Estimates, from a fitted model

Columns: ML-estimated elastic constant C33 [gigapascals]; ML-estimated enthalpy of formation [eV/atom]; ML-estimated volume per atom [Å³]
Ir6Na: 460 -0.03 14.8
B7H4N8: 67 -0.9 9.5
Mg29O10Si4Tb3 (P4/nmm, No. 129): 150 -1.3 16.1
B2Cd4FeSi: 150 -0.02 15.1
Be3Cl4I2: 33 -1.3 27
C0.4Si0.6: 420 -0.24 11.6
AlB2Mo5: 410 -0.37 12.8
PS3Tl3 (R3m, No. 160): 36 -0.39 26
Fe2LiO7Re: 210 -1.8 10.6
MgV2SnBi6O17: 130 -1.8 14.4
BO4Sb: 200 -2.0 11.0
AlSe (aluminium monoselenide): 32 -1.0 24
F2: 11 -0.22 15.2
Ag2BaO2 (P-3m1, No. 164): 130 -1.3 18.4
Fe0.982Ni0.018O2H2: 69 -1.2 8.2
AsN (arsenic mononitride): 120 0.16 15.1